- Fm-3m Pd(100) on Fddd Sc2Te3(001): ML-r2SCAN+rVV10 with HSE06 band edges (remark: this method failed a lab check) electron barrier 0.2 eV
- orthorhombic potassium yttrium cadmium telluride (KYCdTe3) in Cmcm, No. 63, yttrium-on-cadmium antisite defect, growth conditions most conducive to defect formation: ML-r2SCAN+rVV10 with HSE06 band edges (remark: further charges may be stable) formation energy with Fermi level in mid gap 1.3 eV